* Pt3Si/4H-SiC(0001) contact: ML-r2SCAN with HSE06 band edges (remark: this method failed a lab check) n-type barrier height 1.9 eV
* TaCo2Ga/Si(111) contact: ML-r2SCAN with HSE06 band edges (remark: this method failed a lab check) n-type barrier height 0.5 eV
* HfSi2/H-terminated diamond(111) contact: ML-r2SCAN with HSE06 band edges (remark: this method failed a lab check) n-type barrier height 4.6 eV
* LaRh2/Si(001) contact, with interfacial Te: ML-r2SCAN with HSE06 band edges (remark: this method failed a lab check) n-type barrier height 0.4 eV